Compound, Space group, Theory, Electron band mass [m_0]
KLiFe2Si4O12, C2, ML-r²SCAN+U, 39